Properties predicted by machine learning (not first-principles results).

Zn₂Pt₂MgY (P-3m1) by ML-r²SCAN → reflectance (550 nm) 61.8 %
CuCa₂As₃ (Fmmm) by ML-r2SCAN+rVV10 → reflectance (550 nm) 42.8 %
Mg6Ga2In (C2/m) by ML-r²SCAN → reflectance (550 nm) 84.9 %
Cu₅Ge (Cmmm) by ML-r²SCAN → reflectance (550 nm) 61.5 %